Estimated by a model fitted to DFT

We ran ML-predicted HSE06 on a vacancy on the O site beside Sc at a Ti site in anatase TiO2 (remark: shallow levels aren't counted) and found that its (+2/+1) level measured from the valence band maximum is 0.66 eV.
When S substituting for O with Fe at a site normally held by Hf as its nearest neighbour in monoclinic HfO2 is calculated with estimated HSE06 (remark: shallow levels aren't counted), the transition level above valence band (+4/+3) is 1.16 eV.
When a complex of substitutional K on the Ge sublattice and a Co_i interstitial in quartz-type GeO2 is calculated with ML-HSE06 (remark: shallow levels aren't counted), the 0/-2 level, VBM-referenced is 2.95 eV.
When a complex of a Be atom occupying a C site and a Ru_C substitution in 4H-SiC in P63mc is calculated with ML-HSE06 (remark: shallow levels aren't counted), the 0/-1 level, VBM-referenced is 2.48 eV.
When F at an O site paired with Mo in place of one Y atom in bixbyite Y2O3 is calculated with ML-predicted HSE06 (remark: shallow levels aren't counted), the transition level above valence band (+1/0) is 4.6 eV.
We ran surrogate HSE06 on the Cl_O substitutional defect adjacent to In substituting for Zr in monoclinic ZrO2 (remark: shallow levels aren't counted) and found that its E(0/-1) − E_VBM is 4.94 eV.
When tantalum on the boron site complexed with vanadium in an interstitial position in hexagonal boron nitride is calculated with surrogate HSE06 hybrid DFT (remark: shallow levels aren't counted), the (+/0) thermodynamic transition level above the valence band edge is 3.04 eV.
We ran estimated HSE06 on the P_C-Cu_i complex in C in Fd-3m (remark: shallow levels aren't counted) and found that its transition level above valence band (+1/0) is 2.77 eV.
We ran surrogate HSE06 on interstitial silicon adjacent to a vanadium interstitial defect in diamond cubic silicon in Fd-3m (remark: shallow levels aren't counted) and found that its (0/+1) level relative to the valence band maximum is 0.78 eV.
When a complex of C substituting for Sn and a Zr_Sn substitution in rutile SnO2 is calculated with ML-HSE06 (remark: shallow levels aren't counted), the transition level above valence band (+1/0) is 0.77 eV.
When a complex of a Hf_In substitution and a P_O substitution in bixbyite In2O3 is calculated with ML-estimated HSE06 (remark: shallow levels aren't counted), the +4/+2 level, VBM-referenced is 1.29 eV.
We ran ML-predicted HSE06 on Y on Si's site next to Zr on Si's site in α-quartz SiO2 (remark: shallow levels aren't counted) and found that its ε(0/-1) above the valence band maximum is 2.43 eV.
We ran estimated HSE06 on a nearest-neighbor pair of Hf in place of one Sn atom and Ga at a Sn site in tetragonal SnO (remark: shallow levels aren't counted) and found that its ε(+1/0) − E_V is 0.14 eV.
When substitutional Fe on the Ga site as a nearest neighbour of B at a site normally held by Ga in β-Ga2O3 is calculated with surrogate HSE06 (remark: shallow levels aren't counted), the transition level for +2/+1 relative to the VBM is 0.33 eV.
When Hf on the Al site beside an Ag_Al substitution in α-Al2O3 is calculated with ML-estimated HSE06 (remark: shallow levels aren't counted), the E(-1/-2) − E_VBM is 7.63 eV.
We ran surrogate HSE06 on Pd replacing a Ge atom paired with substitutional Re on the Ge sublattice in germanium (remark: shallow levels aren't counted) and found that its thermodynamic charge transition level (0/-1) from the valence band is 0.65 eV.
When F on O's site next to N on O's site in wurtzite ZnO is calculated with estimated HSE06 (remark: shallow levels aren't counted), the ε(+4/+1) above the valence band maximum is 0.04 eV.
When a B_Mo substitution next to carbon substituting for sulfur in 2H-MoS2 is calculated with ML-predicted HSE06 (remark: shallow levels aren't counted), the transition level above valence band (+1/0) is 0.09 eV.
When Na substituting for Hf paired with Y at a Hf site in HfZrO4 in Pc (an ordered alloy) is calculated with ML-HSE06 (remark: shallow levels aren't counted), the thermodynamic charge transition level (-1/-2) from the valence band is 1.31 eV.
When the Ge_Ga-Sb_Ga complex in wurtzite GaN in P63mc is calculated with surrogate HSE06 (remark: shallow levels aren't counted), the +2/+1 thermodynamic level (from VBM) is 3 eV.
We ran ML-predicted HSE06 on silicon replacing an aluminum atom beside gallium in place of one lanthanum atom in rhombohedral perovskite LaAlO3 (remark: shallow levels aren't counted) and found that its ε(+3/+2) above the valence band maximum is 0.01 eV.
We ran ML-estimated HSE06 on gallium in place of one phosphorus atom next to a Sn_In substitution in zinc-blende InP (remark: shallow levels aren't counted) and found that its E(+2/+1) − E_VBM is 0.14 eV.
We ran estimated HSE06 on Ti occupying one W site in the first coordination shell of Sb occupying one W site in 2H-WSe2 in P63/mmc (remark: shallow levels aren't counted) and found that its 0/-1 thermodynamic level (from VBM) is 0.11 eV.
When Nb occupying one Sc site and the P-on-Sc substitution side by side in C-type Sc2O3 is calculated with estimated HSE06 (remark: shallow levels aren't counted), the transition level above valence band (+4/+2) is 3.35 eV.
We ran ML-HSE06 on an extra Na atom between lattice sites as a nearest neighbour of the Y_Cd substitutional defect in zinc-blende CdTe (remark: shallow levels aren't counted) and found that its thermodynamic charge transition level (+2/+1) from the valence band is 1.5 eV.
When an extra H atom between lattice sites next to La occupying one Ge site in zinc-blende SiGe in F-43m (an ordered alloy) is calculated with estimated HSE06 (remark: shallow levels aren't counted), the thermodynamic +2/+1 level above the valence band is 0.16 eV.
When C substituting for Si with substitutional B on the Si site as its nearest neighbour in β-Si3N4 is calculated with surrogate HSE06 (remark: shallow levels aren't counted), the transition level above valence band (0/-1) is 1.65 eV.
When Fe on the Ga sublattice next to interstitial F in zinc-blende GaAs in F-43m is calculated with ML-predicted HSE06 (remark: shallow levels aren't counted), the +1/0 level relative to the VBM is 0.02 eV.
When a nearest-neighbor pair of a tantalum atom occupying a cerium site and fluorine in place of one oxygen atom in ceria (CeO2) in Fm-3m is calculated with surrogate HSE06 (remark: shallow levels aren't counted), the +2/+1 thermodynamic level (from VBM) is 3.1 eV.
We ran estimated HSE06 on substitutional carbon on the nitrogen sublattice paired with a nitrogen interstitial in w-AlN (remark: shallow levels aren't counted) and found that its +2/+1 thermodynamic level (from VBM) is 1.57 eV.
We ran ML-HSE06 on C occupying one O site adjacent to Te substituting for O in MgO in Fm-3m (remark: shallow levels aren't counted) and found that its +6/+4 level, VBM-referenced is 0.74 eV.
When a complex of hafnium substituting for beryllium and substitutional lithium on the beryllium sublattice in bromellite (BeO) is calculated with ML-HSE06 (remark: shallow levels aren't counted), the location of ε(-1/-3) above the valence band edge is 9.27 eV.